Machine-learning estimates, not calculations

At the estimated r2SCAN+rVV10 level, a film of Sb<sub>2</sub>Te<sub>3</sub>(0001) (R-3m) on Al<sub>4</sub>C<sub>3</sub>(0001) (R-3m) shows an interface separation energy of 0.38 J/m². At the estimated r2SCAN+rVV10 level, a film of Ti<sub>4</sub>O<sub>5</sub>(100) (I4/m) on Ag(100) (Fm-3m) shows an interface separation energy of 1.55 J/m². At the estimated r2SCAN+rVV10 level, Cu(001) on Sr-terminated cubic perovskite-type SrVO<sub>3</sub>(001) (remark: this method has passed no lab check, and failed one on pairs that react) shows a work of interfacial separation per unit area of 1.01 J/m². According to estimated r2SCAN+rVV10, Rh(111) on fluorite-type NiSi<sub>2</sub>(111) (remark: this method has passed no lab check, and failed one on pairs that react) has a work of interfacial separation per unit area of 4.29 J/m². At the estimated r2SCAN+rVV10 level, a film of ZnSnP<sub>2</sub>(110) (I-42d) on PbTiO<sub>3</sub>(210) (P4mm) shows an interface separation energy of 1.13 J/m². At the estimated r2SCAN+rVV10 level, a film of SrZrO<sub>3</sub>(110) (Pm-3m) on MnF<sub>2</sub>(110) (P4<sub>2</sub>/mnm) shows an interface separation energy of 1.36 J/m². According to estimated r2SCAN+rVV10, a film of W<sub>2</sub>C(111) (Pbcn) on TaRu(101) (P4/mmm) has an interface separation energy of 4.71 J/m². According to estimated r2SCAN+rVV10, Fm-3m MgO(100) on F-43m YNiSb(110) has an interface separation energy of 0.68 J/m².